Sr2YInS5 [Cmc2_1, #36] | ML-r2SCAN (remark: without LO-TO splitting) | highest optical phonon frequency at Γ: 361 1/cm
MgZrP2 [Pna21], Zr on Mg's site, in the growth that favours it most | ML-r²SCAN with HSE06 band edges (remark: further charges may be stable) | formation energy (EF = Eg/2): 0.77 eV